Surrogate-model predictions for known or invented materials (not simulated directly):

[ML-r2SCAN meta-GGA] RaNa2GeS4 (space group I-42m), (100) surface: predicted surface band gap = 2.7 eV
[ML-r2SCAN meta-GGA] PbBiSbSe6 (space group P-31c, trigonal), (0001) surface plane: predicted surface band gap = 0.1 eV
[ML-r2SCAN meta-GGA] HfCa2S4 (space group Cmmm, orthorhombic), (111) surface plane: predicted surface band gap = 2.2 eV
[ML-r2SCAN meta-GGA] Mg3V2O8 (magnesium orthovanadate) (space group C2/m, monoclinic), (110) surface plane: predicted surface band gap = 3.3 eV
[ML-r2SCAN+rVV10] Hg2ZnSe3 (space group Cc), (010) surface: predicted surface band gap = 0.1 eV
[ML-r2SCAN meta-GGA] MgSi2O5 (space group Cmme, orthorhombic), (011) surface plane: predicted surface band gap = 4.3 eV
[ML-r2SCAN+rVV10] SnSe (tin(II) selenide) (space group I-42m, tetragonal), (100) surface plane: predicted surface band gap = 0.6 eV
[ML-r2SCAN meta-GGA] ZnTl2RbK4F13 (space group C2/m, monoclinic), (20-1) surface plane: predicted surface band gap = 2.8 eV